# ML estimates for materials that may not exist (not first-principles results)

SiSe$_{2}$(110) (Ibam) on top of PbTiO$_{3}$(100) (P4mm) was studied in ML-r2SCAN+rVV10 with HSE06 band edges, where its valence offset (film less substrate) equals -0.6 eV.